Output of a DFT surrogate for possibly hypothetical materials:

an ML model of a dielectric-dependent hybrid + SOC run on junction between β-Al0.5In0.25Ga1.25O3 and β-In0.25Al0.75GaO3, pseudomorphic on β-Ga2O3(010) (remark: this method failed a lab check) finished: CBO (second layer relative to the first layer) = 0.29 eV